At the ML-r2SCAN+rVV10 level, orthorhombic BaMnO2 (Pmmn, orthorhombic) shows an estimated band gap of 1.29 eV.

According to ML-r2SCAN+U and HSE06, triclinic CuPtF6 (P-1, triclinic) has a static dielectric constant of 5.20.

According to ML-r2SCAN meta-GGA, hexagonal Mg3Be3SiGe2 (P6_3/mmc, hexagonal) has a bulk modulus of 76 GPa.

At the ML-r2SCAN+rVV10 with HSE06 band edges level, the RuAl (110)/Pb-terminated tetragonal perovskite-type PbTiO3 (100) interface shows an electron barrier of 1.08 eV.

At the ML-r2SCAN meta-GGA level, a (101)-oriented surface of monoclinic Cs2HfW2MoO12 (C2/m, monoclinic) shows an ionization potential of 6.32 eV.

According to ML-r2SCAN meta-GGA, SrZnOS (Cmc21) has an electronic permittivity by r2SCAN of 4.28.

According to ML-r2SCAN+rVV10, a-W0.78Ta0.12Zr0.1Ox (remark: a learned potential made the glass) has a Young's modulus of 43.8 GPa.

At the ML-r2SCAN with HSE06's shift level, GeO₂-BaO-TiO₂ glass (molar ratio 64:22:14) (remark: a learned potential made the glass; this method failed a lab check) shows an estimated Tauc gap of 4.60 eV.

According to ML-r2SCAN meta-GGA, cubic LiSr4B3As6 (Im-3m, cubic) has a shear modulus of 27.0 GPa.

According to ML-HSE06 hybrid DFT, orthorhombic Mg2PaN3 (Fddd, orthorhombic) has an estimated band gap of 2.98 eV.

At the ML-r2SCAN+rVV10 level, monolayer Bi2Te3/Sn (101) shows a unrelaxed work of separation of 0.41 J/m².

According to ML-r2SCAN meta-GGA, tetragonal Ca4Te3O (P-4m2, tetragonal) has a shear modulus of 9.5 GPa.

At the ML-r2SCAN with HSE06 band edges level, an interstitial H atom (H_i) in pyrite-type ruthenium diselenide (at the allowed chemical potentials that minimize its formation energy) (remark: further charges may be stable) shows a formation energy with Fermi level in mid gap of 1.05 eV.

According to ML-r2SCAN with hybrid band edges, amorphous B0.5Si0.5O0.7N0.7 on Si3Ge (remark: a learned potential made the glass; this method failed a lab check) has an electron barrier of 3.14 eV.

According to ML-r2SCAN+rVV10, monoclinic Tl3In3SiS8 (Cc, monoclinic) (temperature: 300) has a mean lattice thermal conductivity with one isotope of each element at 300 K by the Boltzmann equation in r2SCAN of 0.33 W/(m K).

According to ML-r2SCAN with hybrid band edges, an a-Ti0.6Zn0.4O1.6/monolayer WSe2 gate stack (remark: a learned potential made the glass; this method failed a lab check) has an electron barrier of 0.40 eV.

According to ML-r2SCAN+U, Cu3Si4O10(OH)2 (P-1) has a hole mass of 11.3 m_e.

According to ML-r2SCAN+rVV10, a (10-10)-oriented surface of rhombohedral K3La3HfS8 (R-3m, rhombohedral) has an ionization potential of 4.70 eV.

According to ML-r2SCAN meta-GGA, tetragonal Nd3O4I (P4_2/m, tetragonal) (remark: 4f levels left out) has an estimated band gap of 3.88 eV.

At the ML-HSE06 hybrid DFT level, InBiV2O8 (I-4m2) shows an electronic permittivity of 4.65.

According to ML-DD-r2SCANH with spin-orbit coupling, SrZnTe2 (P-3m1) has an estimated band gap of 1.76 eV.

According to ML-r2SCAN meta-GGA, tetragonal Pt2AuGa (P4/mmm, tetragonal) has an estimated band gap of 0.00 eV.

At the ML-r2SCAN+rVV10 level, orthorhombic Mg2CaSe3 (Pmn2_1, orthorhombic) shows a mean electron effective mass of 0.33 electron masses.

According to ML-r2SCAN meta-GGA, hexagonal Sr3Al (P6_3/mmc, hexagonal) has a shear modulus of 11.0 GPa.

According to ML-r2SCAN meta-GGA, Mo2O4(As2O7) (Pnma) (remark: without LO-TO splitting) has a highest zone-center phonon frequency of 1084 cm⁻¹.

According to ML-r2SCAN+rVV10, amorphous Ta47Zr27Te26 oxide (remark: a learned potential made the glass) has a density of 6.49 g/cm³.

At the ML-r2SCAN+rVV10 with HSE06 band edges level, monolayer WSSe (Se side down)/Ru (0001) (remark: this method failed a lab check) shows an electron barrier of 0.98 eV.

At the ML-HSE06 + spin-orbit coupling level, In0.0625Al0.5Ga0.4375As0.1875Sb0.8125/In0.125Al0.875As0.5625Sb0.4375 on InP(110) (remark: this method failed a lab check) shows a hole barrier from the first layer into the second of 0.58 eV.

At the ML-r2SCAN meta-GGA level, TiRhGe2 (P4/nmm) shows a plasma frequency of 3.65 eV.

At the ML-HSE06 + spin-orbit coupling level, In0.1875Ga0.8125Sb/In0.25Al0.0625Ga0.6875As0.1875Sb0.8125 on In0.25Al0.75Sb(001) (remark: this method failed a lab check) shows a hole barrier from the first layer into the second of 0.05 eV.

According to ML-r2SCAN+U, monoclinic NaGdV6S6O7 (Cm, monoclinic) has an estimated band gap of 0.05 eV.

At the ML-r2SCAN meta-GGA level, orthorhombic Cu2GeTe2S (Cmc2_1, orthorhombic) (remark: without LO-TO splitting) shows a highest zone-center phonon frequency of 303 cm⁻¹.